Properties predicted by machine learning for real and hypothetical materials (not calculations)

With ML-DFT (r2SCAN), we obtain for Zr3Zn [Pmmn] an interband part of Im ε(ω) at a photon energy of 0.75 eV of 57.
Calculations on ordered Sc0.2Al0.8N [R3m] with ML-hybrid DFT (HSE06) yield an estimated Eg^dir of 4.67 eV.
With ML-DFT (r2SCAN), we obtain for Y4HfN6 [Cmcm] a maximum plasma energy ħω_p of 2.79 eV.
With ML-DFT (r2SCAN), we obtain for CoZr2Ge2 [C2/m] a bulk modulus (K) of 143 GPa.
Calculations on Sr8Mg8Ga7GeRh8 [R3m] with ML-DFT (r2SCAN) yield a −Re(ε)/Im(ε) at a wavelength of 633 nm of 0.34.
Calculations on Rh3Pt8IrMg12 [P-31m] with ML-DFT (r2SCAN) yield a maximum magnetic moment on an individual atom of 0.337 μB.
With ML-r²SCAN+rVV10, we obtain for Tl8AsCl5 [C2/m] a ρ of 7.15 g/cm^3.
Calculations on amorphous Al57Sn32In11 oxide with ML-r²SCAN+rVV10 (remark: a learned potential made the glass) yield a bond length (mean) of 1.947 Å.